| compound | space group | functional | V/N [Å3/atom] |
|---|---|---|---|
| La9Sc7O24 | P-1 | ML-r2SCAN | 13.9 |